A fitted model's guesses for possibly hypothetical materials (not simulated directly).

ML-r2SCAN+rVV10 with HSE06 band edges gives a Bi4Se3(0001) (R-3m)/Bi12GeO20(110) (I23) Schottky contact (remark: this method failed a lab check) an electron barrier of 1.5 eV.